ML-DFT (r2SCAN) gives Al4IrRh2La (space group No. 166) an absorptive part of the interband relative permittivity at 3 eV of 10.5.